Rough figures, taken from calculations and perturbed at random

[approximate HSE06] m-HfO2, first-neighbour pair formed by Zr on the Hf sublattice and the Sc-on-Hf substitution: 0/-1 level, VBM-referenced = 0.66 eV
[approximate HSE06] wurtzite AlN, Mg_Al substitutional defect in the first coordination shell of Be occupying one Al site: complex binding energy for total charge 0 = 0.55 eV